A fitted model's guesses

[ML-HSE06] triclinic C12H10Cl2N2O2 (space group P-1): predicted band gap = 3.6 eV
[ML-r2SCAN+rVV10] tetragonal RbLiSe (space group P4/nmm), (102) face: ionization energy = 3.8 eV
[ML-r2SCAN] amorphous La17Si15.5Al4.4O63.1 (remark: a learned potential made the glass): formation energy = -3.4 eV/atom
[ML-r2SCAN+rVV10 with HSE06 band edges] P-3m1 MgCl2(0001) on P4mm BaTiO3(100): valence offset (film less substrate) = -2.0 eV
[ML-r2SCAN] Ba8Al20Zn3Ga9 (space group P3m1): plasma frequency = 2.7 eV
[ML-r2SCAN] tetragonal Ti2V2Mn (space group I4/mmm): formation energy = -0.1 eV per atom
[ML-r2SCAN] Cr2AlB6 (space group P6/mmm), (11-22) surface: work function = 4.7 eV
[ML-r2SCAN] orthorhombic RhSn (space group Pnma), one rhodium and one tin atom with their lattice sites swapped, charge: 0: energy to exchange two nearby atoms = 3.0 eV